Predictions of a model fitted to DFT for known or invented materials.

When α-Nd2S3(101) deposited on rhombohedral LaAlO3(01-12) is calculated with ML-r2SCAN+rVV10 (remark: this method failed a lab check), the work of separation per unit area is 1.56 J/m^2.